Machine-learning estimates, not calculations

crystal	space group	case	theory	result
HZO	Pc	gallium incorporated on the hafnium sublattice complexed with calcium incorporated on the hafnium sublattice, ordered alloy phase	ML-DFT-HSE06	binding energy (positive if they attract) (Ca_Hf(0) + Ga_Hf(-1) → Ca_Hf–Ga_Hf(-1)) 0.89 eV
2H-MoS2	P63/mmc	Al on Mo's site next to Ca on Mo's site	ML-predicted DFT-HSE06	binding energy (positive if they attract) (Fermi level at mid-gap) 0.26 eV
α-alumina	-	indium incorporated on the aluminum sublattice complexed with carbon incorporated on the oxygen sublattice	ML-DFT-HSE06	binding energy (positive if they attract) (C_O(+4) + In_Al(0) → C_O–In_Al(+4)) 0.51 eV
IGZO	P2/m	tungsten incorporated on the zinc sublattice complexed with calcium incorporated on the zinc sublattice, ordered alloy phase	estimated DFT-HSE06	binding energy (positive if they attract) (Ca_Zn(0) + W_Zn(+3) → Ca_Zn–W_Zn(+3)) 0.08 eV